formula	symmetry	functional	remark	result
1L-MoSe2 supported on RuAl(110)	-	ML-r2SCAN+rVV10	-	rigid work of separation 1.4 J/m^2
Cd2SbTe	P-6m2	ML-r2SCAN+rVV10	-	estimated E_g 0.0 eV
V3Ge deposited on 4H-SiC(0001)	-	ML-r2SCAN with HSE06 band edges	this method failed a lab check	electron barrier height 0.9 eV
Sr2Ca2Be3SO4F12	P1	ML-r2SCAN+rVV10	-	formation energy from the elements -3.5 eV atom⁻¹